ML-DFT (r2SCAN) gives Ba2HgTaO6 (P-62m, #189) a formation energy of -2.4 eV/atom.